A fitted model's guesses for known or invented materials:

crystal; symmetry; functional; predicted smallest direct gap including spin–orbit coupling (SOC) [eV]
KTlO2; R-3m; ML-GW (G0W0@r2SCAN); 2.42
C6H6KLiO7; P-1; ML-r2SCAN+rVV10; 5.19
C22H20N2O3; P1; ML-r2SCAN; 2.91
ZrRhCuSn; F-43m; ML-HSE06; 1.25